# Output of a DFT surrogate for possibly hypothetical materials

[ML-DFT (r2SCAN)] monoclinic ZnAl3GeN5 (P21), (10-2) surface plane: surface energy = 2.1 J/m²
[ML-DFT (r2SCAN)] tetragonal Sc3IrPd2 (P4/mmm), (101) surface plane: surface energy = 1.6 J/m²
[ML-r2SCAN+rVV10] BiClF8 (P-1), (011) surface: surface energy = 0.1 J/m²
[ML-r2SCAN+rVV10] hexagonal sodium peroxide (P-62m), (20-21) surface plane: surface energy = 0.9 J/m²